Compound, Functional, Remark, Ideal work of separation [J m⁻²]
bilayer of Bi₂Te₂Se, ML-r2SCAN+rVV10, this method failed a lab check, 0.294
bilayer NbF4, ML-r2SCAN+rVV10, this method failed a lab check, 0.428
bilayer of ScS, ML-r2SCAN+rVV10, this method failed a lab check, 0.391
bilayer CrVS4, ML-r2SCAN+rVV10, this method failed a lab check, 0.357
bilayer of Ta₃SI₇, ML-r2SCAN+rVV10, this method failed a lab check, 0.262
bilayer LuOCl, ML-r2SCAN+rVV10, this method failed a lab check, 0.295
bilayer of ScOBr, ML-r2SCAN+rVV10, this method failed a lab check, 0.213
bilayer of LiV₂S₄, ML-r2SCAN+rVV10, this method failed a lab check, 0.380
bilayer of VOF₃, ML-r2SCAN+rVV10, this method failed a lab check, 0.230
bilayer of Zn₂In₂Se₅, ML-r2SCAN+rVV10, this method failed a lab check, 0.379
bilayer of CrAsSe₃, ML-r2SCAN+rVV10, this method failed a lab check, 0.307
bilayer of LiGePO₃F(OH), ML-r2SCAN+rVV10, this method failed a lab check, 0.421